Surrogate-model predictions for possibly hypothetical materials (not simulated directly):

Crystal & Space group & System & Method & Remark & (0/-1) acceptor level above the valence band [eV] \\
\hline
O4 Si1 Zr1 & No. 141 & Cr_Zr & ML-r2SCAN with HSE06 band edges & further charges may be stable & 2.2 \\
calcium zinc oxide (Ca2ZnO3) & No. 36 & N_O & ML-HSE06 & further charges may be stable & 2.1 \\